Estimated by a model fitted to DFT

formula; theory; interface separation energy [J m⁻²]
MgB4 (100)/CaI2 (0001) stack; estimated r²SCAN+rVV10; 0.31
P42/mnm MoO2(100) on R-3c LaCuO3(01-12); estimated r²SCAN+rVV10; 1.24